## In2SbAsO6 in P21212
ML-r2SCAN results
hole mass: 2.98 m_e

## triclinic GeAs<sub>2</sub>O<sub>7</sub> in P1
ML-r2SCAN+rVV10 results
hole mass: 6.2 m_e